Machine-learning estimates, not calculations

silicon, complex formed by substitutional C and substitutional W | ML-predicted hybrid DFT (HSE06) | binding energy (energy released on pairing) for (C_Si–W_Si)[+] from C_Si[0] + W_Si[+]: 0.3 eV
gallium nitride, complex formed by C on the N site and Ca on the Ga site | ML-hybrid DFT (HSE06) | binding energy (energy released on pairing) for (C_N–Ca_Ga)[2+] from C_N[+] + Ca_Ga[+]: 2.18 eV